## VTl$_3$F$_6$ [P2$_1$/c]
ML-HSE06 hybrid DFT results
predicted minimum direct energy gap: 3.35 eV

## Zn$_2$AsO$_5$H [P$\bar{1}$]
ML-HSE06 hybrid DFT results
predicted minimum direct energy gap: 4.48 eV